compound & functional & remark & E-modulus [GPa] \\
\hline
a-LaHfZrO$_x$N$_y$ (La:Hf:Zr = 40:33:27, O:N = 73:27) & ML-r2SCAN+rVV10 & a learned potential made the glass & 109 \\
Ga$_{0.67}$As$_{0.33}$ amorphous alloy & ML-r2SCAN+rVV10 & a learned potential made the glass & 65 \\
a-SiAlO$_x$N$_y$ (Si:Al = 50:50, O:N = 65:35) & ML-r2SCAN+rVV10 & a learned potential made the glass & 161 \\
a-W$_{0.76}$Al$_{0.24}$O$_{2.64}$ & ML-r2SCAN+rVV10 & a learned potential made the glass & 41 \\